Th(SiO3)2 (C2/c) was studied in ML-r²SCAN, where its m_h equals 3.6 m₀.
Within ML-r2SCAN+rVV10, C7H13N3O5 (P21) is found to have a m_h of 10.2 m₀.
Within ML-r²SCAN, Cu2GeS3 (Fdd2) is found to have a m_h of 0.77 m₀.
Sr3ScIrO6 (R-3c) was studied in ML-r²SCAN, where its m_h equals 3.22 m₀.
Within ML-r2SCAN+rVV10, TlCuBeSe2 (P-1) is found to have a m_h of 0.86 m₀.
Sn14H20CuN10O8 (P-1) was studied in ML-r2SCAN+rVV10, where its m_h equals 6.4 m₀.
Sc6Ga11PO28 (C2) was studied in ML-r²SCAN, where its m_h equals 7.8 m₀.
Within ML-r²SCAN, In2Ga3O7 (C2/m) is found to have a m_h of 3.3 m₀.
Within ML-r²SCAN, Ca3CdZrTi3O12 (P2) is found to have a m_h of 3.9 m₀.
Cu(BF4)2 (C2/m) was studied in ML-r2SCAN+U, where its m_h equals 21.0 m₀.
Within ML-r2SCAN+rVV10, Cs5Sr2Ca4H3I14 (P21) is found to have a m_h of 7.4 m₀.
Within ML-r²SCAN, FeIn2GaO6 (R3) is found to have a m_h of 4.4 m₀.
RaSrAl4O8 (Imm2) was studied in ML-r²SCAN, where its m_h equals 5.9 m₀.
Within ML-r²SCAN, Na2Ti2P2S5O5 (P2) is found to have a m_h of 2.68 m₀.
B2TiO5 (Cmc21) was studied in an ML model of a calculation of effective masses (r2SCAN on HSE06's structure, without spin-orbit coupling), where its avg. m_h* equals 1.91 m₀.
K3AgCl4 (Ibam) was studied in ML-r2SCAN+rVV10, where its m_h equals 3.11 m₀.
Ca3CdS4 (P4/mmm) was studied in ML-r²SCAN, where its m_h equals 0.75 m₀.
Within ML-r2SCAN+rVV10, Hf(TeO3)2 (P2_1/c) is found to have a m_h of 3.3 m₀.
Within ML-r2SCAN+rVV10, Ge8Li10O3 (I-42m) is found to have a m_h of 0.47 m₀.
Within ML-r2SCAN+rVV10, Sr5Ca10Sb6Te2S4 (C2/m) is found to have a m_h of 0.62 m₀.
Lu2CoFeS6 (R-3) was studied in ML-r2SCAN+U, where its m_h equals 1.04 m₀.
Within ML-HSE06 with spin-orbit coupling where it matters, averaged at 300 K, over all directions, Mn2SnBr3Cl (P-1) is found to have an avg. m_h* at the HSE06 level of 1.15 m₀.
Within ML-r²SCAN, Zn2P2O7 (C2/m) is found to have a m_h of 1.76 m₀.
Rb4PbO4 (P-1) was studied in ML-r²SCAN, where its m_h equals 12.7 m₀.